Values estimated by a neural network for known or invented materials (not calculations).

crystal, symmetry, case, functional, remark, result
"BiNi/a-ZrO2, interfacial oxygen 4.5 nm⁻²", -, -, ML-DFT-r2SCAN, a learned potential made the glass; this method failed a lab check, EWF 4.84 eV
SrCa5O6, "C2/m, monoclinic", -, ML-r²SCANh, -, static dielectric constant κ 15.0
tetragonal YSi2 (001)/tetragonal Bi2O2Se (103) stack, -, -, ML-r²SCAN+rVV10, this method failed a lab check, work of separation (WoS) 1.27 J/m^2
In3AlP4, P-43m, (100) surface, ML-RPBE, -, RPBE adsorption energy of C 3.74 eV
InRh3, "Pm-3m, cubic", -, ML-DFT-r2SCAN, -, enthalpy of formation -0.17 eV per atom
cubic ZnS (100) with a tetragonal Pr2O2Te (102) overlayer, -, -, ML-r²SCAN+rVV10 with HSE06 band edges, 4f levels left out, band offset VBM(Pr2O2Te) − VBM(ZnS) 1.16 eV
FeGa2Ca3TeSe6, "P-1, triclinic", -, ML-r²SCAN+rVV10, -, electron effective mass 5.7 m0
monolayer GaTe/Pb (111), -, -, ML-r²SCAN+rVV10 with HSE06 band edges, this method failed a lab check, n-SBH 0.44 eV
SrMgSi, Pnma, (101) surface, "ML-BEEF-vdW, on RPBE's structures", -, adsorption energy ΔE_ads of CO calculated with the BEEF-vdW functional -1.03 eV
Zn3Pd2La, "P6/mmm, hexagonal", -, ML-DFT-r2SCAN, -, predicted bandgap energy 0.00 eV
ZrNi2Ga on Cd2SeTe(001), -, -, ML-r²SCAN with HSE06 band edges, this method failed a lab check, n-SBH -0.13 eV
TaN (11−20) (ε-TaN type) with a CuPd (110) overlayer, -, -, ML-r²SCAN+rVV10, this method failed a lab check, interfacial cleavage energy 2.30 J/m^2
TiCu2O5, "Pnnm, orthorhombic", "v_Ti, optimal growth conditions for forming the defect", ML-r²SCAN with HSE06 band edges, further charges may be stable, formation energy with the Fermi level at midgap 4.62 eV
Pt9Pd9Co2Sc4, "P-42m, tetragonal", -, ML-DFT-r2SCAN, -, bulk modulus B 193 GPa
UMgCa2S6, "P2_1/c, monoclinic", (11-1) slab, ML-r²SCAN+rVV10, -, specific surface energy 0.71 J/m^2
CaS, Fm-3m, "Ca migration by the interstitial mechanism, charge: 2, path: the easiest", ML-r²SCAN+rVV10 on a learned potential's paths, -, diffusion energy barrier 0.98 eV
amorphous Al71Co29 oxynitride with 14% N, -, -, ML-r²SCAN+rVV10, a learned potential made the glass, E 153 GPa
cubic Mg2Si (111) with a rhombohedral GaGeTe (0001) overlayer, -, -, ML-r²SCAN+rVV10 with HSE06 band edges, -, band offset VBM(GaGeTe) − VBM(Mg2Si) -0.63 eV
tetragonal Nb5Se4 (100)/cubic Na2Te (111) contact, -, -, ML-r²SCAN+rVV10 with HSE06 band edges, this method failed a lab check, n-SBH 1.49 eV
Ge3Al, "Pm-3m, cubic", -, ML-DFT-r2SCAN, -, predicted bandgap energy 0.00 eV
Sr2La6IrNi, P63, -, ML-DFT-r2SCAN, -, shear modulus G 11.0 GPa
MoLa2O6, "Pca2_1, orthorhombic", "(100) slab, from the bulk band edges", ML-DFT-r2SCAN, -, ionization energy 6.20 eV
In4GeSb2Te, I-42m, "Sb and Te on each other's sites, charge: 0", ML-r²SCAN+rVV10, -, defect formation energy E_form of a closely spaced antisite pair 0.01 eV
tetragonal SrO2 (001) with an orthorhombic CaTiO3 (100) overlayer, -, -, ML-r²SCAN+rVV10 with HSE06 band edges, -, band offset VBM(CaTiO3) − VBM(SrO2) -1.04 eV
amorphous SiO2/HfO2 interface modified by an oxide layer of 50 at.% Dy and 50 at.% Tm on a cation basis, -, -, ML-DFT-r2SCAN, a learned potential made the glass; this method failed a lab check; the HfO2 is largely crystalline, ΔVT -0.316 V
monolayer PdS2/Ta2Se, -, -, ML-r²SCAN+rVV10, -, unrelaxed work of separation W_sep 0.33 J/m^2
RuBi2NpSr2Ra2O12, "C2/m, monoclinic", -, ML-DFT-r2SCAN, -, hole eff. mass 2.01 m0
C13H14Co, "Pc, monoclinic", (10-1) slab, ML-r²SCAN+rVV10, -, ionization energy 3.84 eV
PtPd5Ir6, "Cmmm, orthorhombic", -, ML-DFT-r2SCAN, -, enthalpy of formation 0.12 eV per atom
amorphous SiO2/HfO2 interface modified by an oxide layer of 50 at.% Al and 50 at.% Ge on a cation basis, -, -, ML-DFT-r2SCAN, a learned potential made the glass; this method failed a lab check; the HfO2 is largely crystalline, ΔVT 0.121 V
I222 Ag2BaSnS4(001) on Fd-3m Si(100), -, -, ML-r²SCAN+rVV10 with HSE06 band edges, -, band offset VBM(Ag2BaSnS4) − VBM(Si) 0.17 eV
Nb2MoIn, I4/mmm, -, ML-DFT-r2SCAN, -, Drude plasma energy ħΩ_p 3.85 eV